A fitted model's guesses for possibly hypothetical materials

Task: estimate the ML-r²SCAN result for Bi solute in Ag at 650 K.
Answer: ΔG<sub>seg</sub> (bulk → GB) -0.32 eV

Task: estimate the ML-r²SCAN result for F solute in Cu at 650 K.
Answer: ΔG<sub>seg</sub> (bulk → GB) -0.93 eV